ML-DFT-r2SCAN gives BiCa₂Sc₂Sb [I4mm] an ε″ (interband, 0.5 eV) of 14.